Estimates from a network trained on simulations for known or invented materials (not calculations).

a-Hf<sub>0.69</sub>Ta<sub>0.27</sub>Ba<sub>0.04</sub>O<sub>2.1</sub> | ML-r2SCAN+rVV10 (remark: a learned potential made the glass) | formation energy per atom: -3.53 eV/atom
Fe<sub>0.61</sub>P<sub>0.2</sub>Co<sub>0.19</sub> metallic glass | ML-DFT-r2SCAN (remark: a learned potential made the glass) | formation energy per atom: -0.12 eV/atom
a-Ti<sub>0.46</sub>Nb<sub>0.36</sub>Ga<sub>0.18</sub>O<sub>2.09</sub> | ML-r2SCAN+rVV10 (remark: a learned potential made the glass) | formation energy per atom: -2.92 eV/atom
a-Na<sub>0.56</sub>Al<sub>0.27</sub>Hf<sub>0.17</sub>O<sub>1.03</sub> | ML-r2SCAN+rVV10 (remark: a learned potential made the glass) | formation energy per atom: -2.80 eV/atom